# Values estimated by a neural network for real and hypothetical materials (not first-principles results)

## PRu2Sn (Pmmn, orthorhombic)
ML-r2SCAN results
permittivity at 633 nm (ε1): 6.2

## Ga2Zn3Zr2 (C2/m, monoclinic)
ML-r2SCAN results
permittivity at 633 nm (ε1): 3.9

## Al3BaPt4Sr2 (P-4m2, tetragonal)
ML-r2SCAN results
permittivity at 633 nm (ε1): -7.2

## Ga2PPd8 (Pbcn, orthorhombic)
ML-r2SCAN results
permittivity at 633 nm (ε1): -3.3

## Pd2NiGa7 (P-4m2)
ML-r2SCAN results
permittivity at 633 nm (ε1): -8.7

## O2RhSb (C2/m, monoclinic)
ML-r2SCAN+U results
permittivity at 633 nm (ε1): 4.0

## SrRhAs2 (Pnma)
ML-r2SCAN results
permittivity at 633 nm (ε1): 5.1

## Cu2InPd3 (Cmmm, orthorhombic)
ML-r2SCAN results
permittivity at 633 nm (ε1): -7.9

## Al3Co5 (Pbam, orthorhombic)
ML-r2SCAN results
permittivity at 633 nm (ε1): -4.2

## Ba3Sr4In4 (Immm)
ML-r2SCAN results
permittivity at 633 nm (ε1): -2.9

## Ga4IrW3 (P-4m2, tetragonal)
ML-r2SCAN results
permittivity at 633 nm (ε1): 3.5

## HoTa3Zn4Ni (Cmcm)
ML-r2SCAN results
permittivity at 633 nm (ε1): -1.8

## Te2Zn2In (Cmmm)
ML-r2SCAN results
permittivity at 633 nm (ε1): 10.1

## Sc3Ga3Pt4Rh (P-3m1)
ML-r2SCAN results
permittivity at 633 nm (ε1): -1.3

## In2O2Y (R-3m, rhombohedral)
ML-r2SCAN results
permittivity at 633 nm (ε1): -4.4

## AsPdSr (P6_3/mmc, hexagonal)
ML-r2SCAN results
permittivity at 633 nm (ε1): 1.4

## Au2Ca8Ga (Cm, monoclinic)
ML-r2SCAN results
permittivity at 633 nm (ε1): -8.1

## Ga2La2Mn3Zn4Zr5 (P4mm, tetragonal)
ML-r2SCAN results
permittivity at 633 nm (ε1): -0.1

## BaSbSn (Cm, monoclinic)
ML-r2SCAN+rVV10 results
permittivity at 633 nm (ε1): 8.6

## NPtZr2 (R-3m, rhombohedral)
ML-r2SCAN results
permittivity at 633 nm (ε1): -3.3

## CoZn2Zr (P4/mmm, tetragonal)
ML-r2SCAN results
permittivity at 633 nm (ε1): -2.1

## Cu3LaRh2 (Cmmm, orthorhombic)
ML-r2SCAN results
permittivity at 633 nm (ε1): -6.0

## Au3Al8Ni (Pm-3m)
ML-r2SCAN results
permittivity at 633 nm (ε1): -2.6

## Ba2Fe4Ge3In (P2_12_12, orthorhombic)
ML-r2SCAN results
permittivity at 633 nm (ε1): 1.5